Machine-learning estimates, not calculations

ML-predicted r2SCAN+rVV10 predicts that P-3m1 SiTe2(0001) on Ibam Ba2ZnAs2(010) (remark: this method failed a lab check: work of separation) has a work per unit area to separate the interface into two free surfaces of 0.74 J/m2.
ML-predicted r2SCAN+rVV10 gives a monoclinic Cu₂GeS₃(010)/orthorhombic LiB₃O₅(100) stack a work per unit area to separate the interface into two free surfaces of 0.76 J/m2.
ML-predicted r2SCAN+rVV10 gives P63/mmc AlTi4N3(0001) on Fm-3m TiC(100) a work per unit area to separate the interface into two free surfaces of 4.28 J/m2.
ML-predicted r2SCAN+rVV10 predicts that an orthorhombic Cr₃C₂(001)/face-centered cubic Rh(111) stack has a work per unit area to separate the interface into two free surfaces of 5.3 J/m2.
ML-predicted r2SCAN+rVV10 gives a tetragonal Hf₅Te₄(100)/CdI2-type PdTe₂(0001) stack a work per unit area to separate the interface into two free surfaces of 0.72 J/m2.
ML-predicted r2SCAN+rVV10 predicts that an orthorhombic Fe₃Al₂Si₄(010)/face-centered cubic Au(110) stack has a work per unit area to separate the interface into two free surfaces of 3.06 J/m2.
ML-predicted r2SCAN+rVV10 predicts that a TaN(11-20) (P-62m)/cubic LaSe(100) stack has a work per unit area to separate the interface into two free surfaces of 2.23 J/m2.
ML-predicted r2SCAN+rVV10 gives a D03 LaMg₃(111)/orthorhombic Cu₃Sn(100) stack a work per unit area to separate the interface into two free surfaces of 2.14 J/m2.